Estimates for ideal, clean interfaces

{"formula": "cubic RuSi(110) with a trigonal B2O3(01-11) overlayer", "xc": "ML-predicted r2SCAN+rVV10", "separation work [J/m2]": 0.31}
{"formula": "hexagonal Zn(0001) with a L10 NbIr(100) overlayer", "xc": "ML-predicted r2SCAN+rVV10", "separation work [J/m2]": 3.51}
{"formula": "rhombohedral HgIn(10-14) with a hexagonal Co(10-10) overlayer", "xc": "ML-predicted r2SCAN+rVV10", "separation work [J/m2]": 2.3}
{"formula": "orthorhombic Ag3PSe4(110) with a rhombohedral SnSb2Te4(0001) overlayer", "xc": "ML-predicted r2SCAN+rVV10", "separation work [J/m2]": 0.24}
{"formula": "Pm-3m RuAl(110) on Fm-3m ZrO2(111)", "xc": "ML-predicted r2SCAN+rVV10", "remark": "this method failed a lab check: work of separation", "separation work [J/m2]": 1.52}
{"formula": "P63/mmc Ti(10-11) on Pm-3m MgPd(100)", "xc": "ML-predicted r2SCAN+rVV10", "separation work [J/m2]": 4.12}
{"formula": "body-centered tetragonal In(101) with a rhombohedral PdCoO2(0001) overlayer", "xc": "ML-predicted r2SCAN+rVV10", "separation work [J/m2]": 3.67}
{"formula": "Sb(0001)/tungsten carbide-type MoC(10−10) interface", "xc": "ML-predicted r2SCAN+rVV10", "remark": "this method has passed no lab check, and failed one on pairs that react", "ideal work of separation (W_sep) [J/m2]": 0.99}
{"formula": "orthorhombic Ba3P4(100) with a cubic MgPd(110) overlayer", "xc": "ML-predicted r2SCAN+rVV10", "remark": "this method failed a lab check: work of separation", "separation work [J/m2]": 1.42}
{"formula": "trigonal Ni2In3(10-10) with a tetragonal TiSb2(101) overlayer", "xc": "ML-predicted r2SCAN+rVV10", "separation work [J/m2]": 2}
{"formula": "Pm-3m TbHg(110) on Pm-3m LuPd(100)", "xc": "ML-predicted r2SCAN+rVV10", "separation work [J/m2]": 2.4}
{"formula": "B2 YAg(100) with a bcc Na(110) overlayer", "xc": "ML-predicted r2SCAN+rVV10", "separation work [J/m2]": 1.25}
{"formula": "C40 TaGe2(10-10) with a fcc Pt(111) overlayer", "xc": "ML-predicted r2SCAN+rVV10", "separation work [J/m2]": 4}
{"formula": "cubic RbCaF3(110) with an orthorhombic BaAu2P4(001) overlayer", "xc": "ML-predicted r2SCAN+rVV10", "separation work [J/m2]": 0.53}
{"formula": "Ccce AuSn4(001) on Ibam SiSe2(100)", "xc": "ML-predicted r2SCAN+rVV10", "remark": "this method failed a lab check: work of separation", "separation work [J/m2]": 0.24}
{"formula": "I4/mcm Mo2B(211) on Fm-3m Rh(100)", "xc": "ML-predicted r2SCAN+rVV10", "separation work [J/m2]": 5.75}
{"formula": "tetragonal AgAlSe2(103) with a fcc Ag(100) overlayer", "xc": "ML-predicted r2SCAN+rVV10", "remark": "this method failed a lab check: work of separation", "separation work [J/m2]": 1.02}
{"formula": "orthorhombic La3TaO7(100) with a scheelite-type CaZnF4(001) overlayer", "xc": "ML-predicted r2SCAN+rVV10", "separation work [J/m2]": 0.58}
{"formula": "Fddd RuGa2(010) on Fm-3m GeTe(111)", "xc": "ML-predicted r2SCAN+rVV10", "separation work [J/m2]": 1.54}
{"formula": "Fm-3m Ir(111) on R-3m B13C2(0001)", "xc": "ML-predicted r2SCAN+rVV10", "separation work [J/m2]": 5.6}
{"formula": "half-Heusler YPtSb(110) with an antifluorite K2S(110) overlayer", "xc": "ML-predicted r2SCAN+rVV10", "separation work [J/m2]": 0.74}
{"formula": "La(111)/scheelite-type SrMoO4(001) interface", "xc": "ML-predicted r2SCAN+rVV10", "remark": "this method failed a lab check: a work of adhesion's change between two substrates", "ideal work of separation (W_sep) [J/m2]": 1.52}
{"formula": "ferroelectric orthorhombic ZrO2(100) with a cubic SrTe(100) overlayer", "xc": "ML-predicted r2SCAN+rVV10", "separation work [J/m2]": 0.63}
{"formula": "hexagonal Tb(10-11) with a hexagonal Ti5Si3(0001) overlayer", "xc": "ML-predicted r2SCAN+rVV10", "separation work [J/m2]": 2.88}
{"formula": "trigonal Ta2C(0001) with a kagome CoSn(10-10) overlayer", "xc": "ML-predicted r2SCAN+rVV10", "separation work [J/m2]": 4.53}
{"formula": "P4/nmm WO3(001) on P-43m Cu3NbS4(100)", "xc": "ML-predicted r2SCAN+rVV10", "separation work [J/m2]": 0.5}
{"formula": "R-3m PdCoO2(01-15) on R3m CsGeI3(11-20)", "xc": "ML-predicted r2SCAN+rVV10", "remark": "this method failed a lab check: work of separation", "separation work [J/m2]": 0.95}
{"formula": "Pm-3m YbHg(110) on P6/mmm NbB2(10-11)", "xc": "ML-predicted r2SCAN+rVV10", "separation work [J/m2]": 2.3}
{"formula": "cubic Si(111) with a hexagonal MoC(10-10) overlayer", "xc": "ML-predicted r2SCAN+rVV10", "remark": "this method failed a lab check: work of separation", "separation work [J/m2]": 3.21}
{"formula": "Pm-3m YbHg(111) on Fm-3m Xe(110)", "xc": "ML-predicted r2SCAN+rVV10", "remark": "this method failed a lab check: work of separation", "separation work [J/m2]": 0.28}
{"formula": "hexagonal Pt2Si3(0001) with a tetragonal FePt(101) overlayer", "xc": "ML-predicted r2SCAN+rVV10", "separation work [J/m2]": 3.02}
{"formula": "Pb(001) on In2O3(01−12) (corundum structure)", "xc": "ML-predicted r2SCAN+rVV10", "remark": "this method failed a lab check: a work of adhesion's change between two substrates", "ideal work of separation (W_sep) [J/m2]": 0.92}